Surrogate-model predictions

P4/mmm PdHg(111) on I4/m Zr5Te4(110) by ML-estimated r2SCAN+rVV10 -> ideal work of separation (W_sep) 1.67 J m⁻²
tetragonal NbP(001) grown on β-W(100) by ML-estimated r2SCAN+rVV10 -> ideal work of separation (W_sep) 4.85 J m⁻²
Fd-3m ZnAl2O4(100) on Fd-3m Si(100) by ML-estimated r2SCAN+rVV10 -> ideal work of separation (W_sep) 2.63 J m⁻²
Ru(0001)–rock salt-type ZrN(110) interface by ML-estimated r2SCAN+rVV10 (remark: this method has passed no lab check, and failed one on pairs that react) -> separation work 3.89 J m⁻²
orthorhombic Ca3GeO(121) grown on orthorhombic LaFeO3(100) by ML-estimated r2SCAN+rVV10 -> ideal work of separation (W_sep) 1.25 J m⁻²
Ce(111)–Ta-ended 211 MAX-type Ta2AlC(0001) interface by ML-estimated r2SCAN+rVV10 (remark: this method has passed no lab check, and failed one on pairs that react) -> separation work 3.59 J m⁻²
Cd(0001)–Ta-ended TaN(0001) (ε-TaN type) interface by ML-estimated r2SCAN+rVV10 (remark: this method has passed no lab check, and failed one on pairs that react) -> separation work 3.39 J m⁻²
trigonal SnSe2(0001) grown on cubic ZnS(111)A by ML-estimated r2SCAN+rVV10 -> ideal work of separation (W_sep) 0.28 J m⁻²
hexagonal Nb5N6(0001) grown on trigonal Ta2C(0001) by ML-estimated r2SCAN+rVV10 -> ideal work of separation (W_sep) 2.33 J m⁻²
tetragonal WSi2(101) grown on tetragonal Ba2HfS4(110) by ML-estimated r2SCAN+rVV10 (remark: this method failed a lab check: work of separation) -> ideal work of separation (W_sep) 1.1 J m⁻²
Pm-3m BaMoO3(100) on P63/mmc CuAlO2(10-10) by ML-estimated r2SCAN+rVV10 (remark: this method failed a lab check: work of separation) -> ideal work of separation (W_sep) 0.97 J m⁻²
fcc Pt(110) grown on cubic Rb2PtCl6(100) by ML-estimated r2SCAN+rVV10 (remark: this method failed a lab check: work of separation) -> ideal work of separation (W_sep) 0.5 J m⁻²
orthorhombic YGe(001) grown on cubic ErSb(100) by ML-estimated r2SCAN+rVV10 -> ideal work of separation (W_sep) 1.19 J m⁻²
Fm-3m TiC(100) on Pnnm CaCl2(010) by ML-estimated r2SCAN+rVV10 (remark: this method failed a lab check: work of separation) -> ideal work of separation (W_sep) 0.37 J m⁻²
hexagonal Mg(0001) grown on orthorhombic GeS(100) by ML-estimated r2SCAN+rVV10 (remark: this method failed a lab check: work of separation) -> ideal work of separation (W_sep) 0.6 J m⁻²
D03 Fe3Al(100) grown on C49 ZrSi2(001) by ML-estimated r2SCAN+rVV10 -> ideal work of separation (W_sep) 3.4 J m⁻²
hexagonal Ti2AlC(0001) grown on hexagonal Pd2Si(0001) by ML-estimated r2SCAN+rVV10 -> ideal work of separation (W_sep) 4.17 J m⁻²
α-Ti3AlC2(0001) grown on B2 YAg(100) by ML-estimated r2SCAN+rVV10 -> ideal work of separation (W_sep) 3 J m⁻²
Fddd TiGe2(111) on I4/mmm NbPd3(001) by ML-estimated r2SCAN+rVV10 -> ideal work of separation (W_sep) 3.47 J m⁻²
orthorhombic ZrGe2(010) grown on rhombohedral BaSnF6(10-10) by ML-estimated r2SCAN+rVV10 (remark: this method failed a lab check: work of separation) -> ideal work of separation (W_sep) 1.92 J m⁻²
P63/mmc Ta2GaC(0001) on I4/mmm ZrH2(112) by ML-estimated r2SCAN+rVV10 -> ideal work of separation (W_sep) 2.89 J m⁻²
I4/m Ti5Te4(110) on Pm-3m HoHg(110) by ML-estimated r2SCAN+rVV10 -> ideal work of separation (W_sep) 1.38 J m⁻²
α-MoGe2(001) grown on orthorhombic AlGaN2(010) [wurtzite (10-10)] by ML-estimated r2SCAN+rVV10 (remark: this method failed a lab check: work of separation) -> ideal work of separation (W_sep) 2.11 J m⁻²
cubic BaSe(100) grown on orthorhombic GeSe(100) by ML-estimated r2SCAN+rVV10 -> ideal work of separation (W_sep) 0.52 J m⁻²